Estimates, from a fitted model

For each compound: ML-estimated band gap [eV]; ML-estimated enthalpy of formation ΔH_f [eV/atom]; ML-estimated hardness [GPa]; ML-estimated θ_D [K]; ML-estimated volume per atom V₀ [Å³]
ZnCd<sub>0.75</sub>Hg<sub>2.25</sub>Se<sub>2</sub>Cl<sub>4</sub> 2.32 -0.9 0.76 148 26.6
K2NaFeCl6 2.20 -1.8 1.06 228 25.5
LaSBO<sub>2</sub> (#36) 3.88 -2.9 4.65 294 17.47
Al<sub>4</sub>O<sub>4</sub>Si 3.59 -2.5 10.7 634 13.71
PrLuTl<sub>4</sub>Te<sub>2</sub>O<sub>9</sub> 2.92 -1.8 2.31 194 18.78
KBaSbTe4 1.04 -0.9 0.97 128 38.8
CuGaO<sub>1</sub>Se<sub>1</sub> 1.59 -1.0 3.50 256 15.97
MnAg<sub>2</sub>SnSe<sub>3</sub>S 1.42 -0.44 1.48 174 25.6
Zn<sub>0.95</sub>Cd<sub>0.05</sub>AsSe<sub>3</sub> (#148) 1.78 -0.35 1.59 196 24.4
Sm<sub>2</sub>ZnSiO<sub>6</sub> 5.50 -3.3 10.1 465 11.33
CuC 1.85 0.48 7.5 404 11.73
BaZrSSe<sub>2</sub> 1.40 -2.0 2.41 239 26.9
Y0.4Al1.6GaN3 4.10 -1.3 14.7 643 11.65
Cs2AgFeCl6 1.91 -1.6 1.32 176 27.4
Rb<sub>2</sub>ZrWO<sub>6</sub> 3.43 -2.8 7.1 445 14.36
Tm0.12Ho1.88SO2 4.49 -3.7 6.5 385 16.24